ML estimates for real and hypothetical materials.

Ba2MoGa3 in Cm by ML-r2SCAN meta-GGA -> volumetric mass density 5.86 g cm⁻³
La2CuIn in Fm-3m by ML-r2SCAN meta-GGA -> volumetric mass density 6.79 g cm⁻³
Y2NiIr4Al3 in Fmm2 by ML-r2SCAN meta-GGA -> volumetric mass density 10.4 g cm⁻³
V3Si2GePC2 in C2/m by ML-r2SCAN meta-GGA -> volumetric mass density 5.23 g cm⁻³
Y5Fe7Ni16Ir14 in Imma by ML-r2SCAN meta-GGA -> volumetric mass density 12.5 g cm⁻³
Hf8Nb2Fe5Ir5 in P4/mmm by ML-r2SCAN meta-GGA -> volumetric mass density 14.6 g cm⁻³
NaCa2NSe in P4/mmm by ML-r2SCAN meta-GGA -> volumetric mass density 3.20 g cm⁻³
TiSb6Ge in Fm-3m by ML-r2SCAN meta-GGA -> volumetric mass density 6.67 g cm⁻³
Tm2Rh3Sn in P2_12_12 by ML-r2SCAN meta-GGA -> volumetric mass density 11.5 g cm⁻³
KYZr2O6 in C2/c by ML-r2SCAN meta-GGA -> volumetric mass density 4.28 g cm⁻³
NaAsSeO in Cm by ML-r2SCAN+rVV10 -> volumetric mass density 3.91 g cm⁻³
Os2Zr2C in R-3m by ML-r2SCAN meta-GGA -> volumetric mass density 12.5 g cm⁻³
Ni2H30C27O20 in P-3m1 by ML-r2SCAN+rVV10 -> volumetric mass density 1.81 g cm⁻³
HfCAu in I4mm by ML-r2SCAN meta-GGA -> volumetric mass density 14.7 g cm⁻³
Cu2MnWO6 in R3 by ML-r2SCAN+U -> volumetric mass density 6.91 g cm⁻³
Fr2MoP in P4/nmm by ML-r2SCAN meta-GGA -> volumetric mass density 5.46 g cm⁻³